Estimates for ideal, clean interfaces

ML-r2SCAN+rVV10 run on orthorhombic TlI(111) deposited on rhombohedral RbHoO2(10-11) finished: work of separation (WoS) = 0.65 J/m2
ML-r2SCAN+rVV10 run on cubic V3Si(100) deposited on bcc W(100) finished: work of separation (WoS) = 6.1 J/m2
ML-r2SCAN+rVV10 run on Tl(0001)/Zr-terminated orthorhombic perovskite-type CaZrO3(010) interface (remark: this method failed a lab check: a work of adhesion's change between two substrates) finished: interfacial cleavage energy = 0.6 J/m2
ML-r2SCAN+rVV10 run on P63/mmc Dy(0001) on I4/mcm TiSb2(112) finished: work of separation (WoS) = 2.61 J/m2